# Learned estimates of DFT results for materials that may not exist

ML-r2SCAN predicts that Sr12Ca2Y9Zn3Pd12 in P3 has an ε_2^inter(0.5 eV) of 74.
ML-r2SCAN gives Sr5Ca5AgPd7 in Immm an ε_2^inter(0.5 eV) of 51.
ML-r2SCAN predicts that ScLa2HfN4 in P2/m has an ε_2^inter(0.5 eV) of 3.22.
ML-r2SCAN gives Sc2Ni2Bi3 in Cmcm an ε_2^inter(0.5 eV) of 51.
ML-r2SCAN predicts that TiNb4Ga5 in C2/m has an ε_2^inter(0.5 eV) of 68.
ML-r2SCAN predicts that ReIrBe2 in Fm-3m has an ε_2^inter(0.5 eV) of 57.
ML-r2SCAN predicts that NbBe2 in Fd-3m has an ε_2^inter(0.5 eV) of 78.
ML-r2SCAN gives MgNiCuIn in Immm an ε_2^inter(0.5 eV) of 39.5.
ML-r2SCAN predicts that TaVTc in P4mm has an ε_2^inter(0.5 eV) of 49.
ML-r2SCAN gives MoMn4Al in F-43m an ε_2^inter(0.5 eV) of 78.
ML-r2SCAN predicts that Mg3RhCu2 in P-3m1 has an ε_2^inter(0.5 eV) of 87.
ML-r2SCAN predicts that Ba3Y4ScMnPd4 in Immm has an ε_2^inter(0.5 eV) of 56.
ML-r2SCAN gives CeCr2Cu20 in Fd-3m an ε_2^inter(0.5 eV) of 134.
ML-r2SCAN predicts that Ag6IrBi in Pmm2 has an ε_2^inter(0.5 eV) of 75.
ML-r2SCAN gives ZrYNi2 in Amm2 an ε_2^inter(0.5 eV) of 62.
ML-r2SCAN gives ScAl4Fe12Bi in P4/mmm an ε_2^inter(0.5 eV) of 77.
ML-r2SCAN gives Nd3Ge6Ir4Rh2 in P-3m1 an ε_2^inter(0.5 eV) of 52.
ML-r²SCAN+U gives LaMn3Pd4O12 in Im-3 an ε_2^inter(0.5 eV) of 12.1.
ML-r2SCAN predicts that La2Ir3AuSb4 in P-4m2 has an ε_2^inter(0.5 eV) of 46.
ML-r2SCAN predicts that LaAg3Ga2 in P6/mmm has an ε_2^inter(0.5 eV) of 60.
ML-r2SCAN predicts that Ce3MgFe2Si6Ir3 in Pmmn has an ε_2^inter(0.5 eV) of 58.
ML-r2SCAN predicts that MgTa4Te8 in P6_3/mmc has an ε_2^inter(0.5 eV) of 15.5.
ML-r2SCAN predicts that Ti3Co2Cu in P4/mmm has an ε_2^inter(0.5 eV) of 58.
ML-r2SCAN predicts that Zr4CuAsP2 in P-6m2 has an ε_2^inter(0.5 eV) of 55.
ML-r2SCAN predicts that Ca2Pd3Cu4 in C2/m has an ε_2^inter(0.5 eV) of 60.
ML-r2SCAN predicts that LaIrLiSn2 in P2_1/m has an ε_2^inter(0.5 eV) of 51.
ML-r2SCAN predicts that CdPt2Se3 in P-3m1 has an ε_2^inter(0.5 eV) of 25.1.
ML-r2SCAN gives AgIrSnS3 in Cmcm an ε_2^inter(0.5 eV) of 3.88.
ML-r2SCAN predicts that NiPt2Sn4 in R-3m has an ε_2^inter(0.5 eV) of 54.
ML-r²SCAN+rVV10 predicts that Ce2Bi13Sb4 in Fm-3m has an ε_2^inter(0.5 eV) of 158.
ML-r2SCAN gives Ba4Sr10Ag10Sn in Amm2 an ε_2^inter(0.5 eV) of 65.
ML-r2SCAN predicts that GeNi4Al3 in R-3m has an ε_2^inter(0.5 eV) of 23.4.